Estimated by a model fitted to DFT

Sb2Te (0001)/V (111) junction; estimated r2SCAN+rVV10; work of separation 3.03 J/m²
BiTi8O7 (010)/TiAl3 (112) junction; estimated r2SCAN+rVV10; work of separation 1.87 J/m²
SnSe (100) (Pnma)/BaTe3 (100) junction; estimated r2SCAN+rVV10; work of separation 0.34 J/m²
Fm-3m GeTe(100) on Pnnm OsP2(101); estimated r2SCAN+rVV10; work of separation 1.73 J/m²
Co2FeGa (100)/trigonal La2O3 (0001) junction; estimated r2SCAN+rVV10 (remark: this method failed a lab check: work of separation); work of separation 1.47 J/m²
TiAlN2 (001) [rock salt (100)]/LiTl (100) junction; estimated r2SCAN+rVV10; work of separation 1.32 J/m²
NbRh3 (110)/Zr5Te4 (100) junction; estimated r2SCAN+rVV10; work of separation 2.49 J/m²
YPt2 (100)/hexagonal GaN (11-20) junction; estimated r2SCAN+rVV10 (remark: this method failed a lab check: work of separation); work of separation 2.49 J/m²
MgPd (100)/Mg (0001) junction; estimated r2SCAN+rVV10; work of separation 2.9 J/m²
I4/mmm Pt2Si(112) on Fm-3m Au(110); estimated r2SCAN+rVV10; work of separation 2.87 J/m²
Ag2ZnSnS4 (001)/LiCl (100) junction; estimated r2SCAN+rVV10; work of separation 0.26 J/m²
Ti6O (0001)/Cs (100) junction; estimated r2SCAN+rVV10; work of separation 1.07 J/m²
CaI2 (0001)/SrTiO3 (110) junction; estimated r2SCAN+rVV10; work of separation 0.27 J/m²
P63/mmc V2AlC(0001) on R-3m RbYS2(11-20); estimated r2SCAN+rVV10 (remark: this method failed a lab check: work of separation); work of separation 1.65 J/m²
C2/m Al2O3(100) on Fd-3m CoCr2O4(110); estimated r2SCAN+rVV10; work of separation 0.87 J/m²
MgO (100)/K2PtCl6 (100) junction; estimated r2SCAN+rVV10; work of separation 0.24 J/m²